Formula  Symmetry  Case  Theory  Remark  Result
SrNiRhSn2  P21/m  -  ML-DFT-r2SCAN  -  plasma frequency 3.92 eV
P-4m2 AlInAs2(112) [zincblende (110)] on P21/m Bi2In4S9(100)  -  -  ML-r²SCAN+rVV10 with HSE06 band edges  -  valence offset (film less substrate) 1.60 eV
Y2W3O12  Pbcn  fluorine at the oxygen position (FO)  ML-DFT-HSE06  further charges may be stable  transition level above valence band (0/-1) 5.49 eV
MgVGeO4  Pnma  -  ML-DFT-r2SCAN  -  formation energy -2.35 eV per atom
amorphous Sb0.42Te0.58  -  -  an ML model of a learned potential  -  density 6.03 g/cm³
Ca3Nb2O8  I41/a  (001) surface  ML-DFT-r2SCAN  -  ionization potential 6.53 eV
Ba2In3Sn  Pmm2  (101) face  an ML model of the study of adsorption in HSE06+D4 (starting from r²SCAN's structures)  -  adsorption energy of H2O by HSE06+D4 -0.75 eV
amorphous Zr0.42Al0.33La0.25O1.71  -  -  ML-DFT-r2SCAN  a learned potential made the glass  static dielectric constant 19.4